# Output of a DFT surrogate for real and hypothetical materials (not first-principles results)

Compound	Symmetry	Theory	Remark	Predicted band gap [eV]
RbNpI$_4$Cl$_6$	Imm2	ML-HSE06 hybrid DFT	-	1.71
Sc$_2$O(PO$_4$)	C2/c	ML-HSE06 hybrid DFT	-	3.75
Pd2VSe4	P-3m1	ML-HSE06 hybrid DFT	-	0.00
NiSe$_2$IBr	C2	ML-HSE06+D3	-	1.19
Lu$_2$Ga$_3$O$_7$	P$\bar{4}$3m	ML-QSGW	-	1.29
Al(NH$_3$)$_2$F$_3$	C2/m	ML-HSE06 hybrid DFT	-	8.06
LuCo$_4$B$_7$BrO$_{15}$	P$\bar{1}$	ML-HSE06 hybrid DFT	-	4.37
ordered Cu$_2$SiSe$_{0.5}$S$_{2.5}$	Cm	ML-HSE06 hybrid DFT	-	2.32
RbCaAsO$_4$	P2$_1$/m	ML-HSE06 hybrid DFT	-	5.79
LiGa$_3$Al$_2$Te$_2$Se$_6$	C2	ML-HSE06 hybrid DFT	-	2.45
RbCuSnTe$_3$	P4cc	ML-HSE06 hybrid DFT	-	0.89
P3H13C12O3	P3	ML-HSE06 hybrid DFT	-	4.90
Ba$_3$CdTc$_2$O$_9$	Cc	ML-HSE06 hybrid DFT	-	1.65
Sr$_2$LaAsO$_6$	P2$_1$/c	ML-HSE06 hybrid DFT	-	5.57
ZnNa2MnS4	P-62m	ML-HSE06 hybrid DFT	-	0.83
LiBaOF4	P21/m	ML-HSE06 hybrid DFT	-	2.48
Ba$_2$Cu$_3$ZnF$_{14}$	Pmn2$_1$	ML-GW (G₀W₀@HSE06)	-	2.30
C4H9NO4S	Pc	ML-HSE06 hybrid DFT	-	6.83
TlTaWMoSe6	P-6	ML-HSE06 hybrid DFT	-	1.34
Al$_5$Ni$_2$Sb$_5$Os$_3$	Cmce	ML-HSE06 with spin-orbit coupling	-	0.13
La$_2$PdS$_5$	P$\bar{1}$	ML-HSE06 hybrid DFT	-	1.00
Sr$_2$Eu$_2$ZnPtO$_8$	Pnma	ML-HSE06 hybrid DFT	-	2.29
Ni$_2$AgPt$_2$	C2/m	ML-HSE06 hybrid DFT	-	0.00
Ti2SiTe2	R-3m	ML-HSE06 hybrid DFT	-	0.00
GaSi$_2$As	Pmn2$_1$	ML-HSE06 hybrid DFT	-	1.20
Sr$_3$Al$_2$TiSn$_2$O$_{12}$	I4$_1$/acd	ML-HSE06 hybrid DFT	-	4.91
Al$_3$AsS$_3$	Pc	ML-HSE06 hybrid DFT	-	2.93
BaSr$_2$Mg$_4$Si$_4$B$_4$O$_{21}$	Pmn2$_1$	ML-G0W0 with spin-orbit coupling	-	8.55
Ca$_2$RhPd$_3$P$_4$	P$\bar{4}$m2	ML-HSE06 hybrid DFT	-	0.00
CaNb$_2$O(As$_4$O$_{13}$)(As$_2$O$_7$)	C2/m	ML-DD-r2SCANH with spin-orbit coupling	-	5.71
ordered K$_{2.25}$Rb$_{0.75}$ErCl$_6$	Fdd2	ML-HSE06 hybrid DFT	4f levels left out	6.36
dieuropium trioxide (Eu$_2$O$_3$)	P$\bar{3}$m1	ML-HSE06 hybrid DFT	-	2.96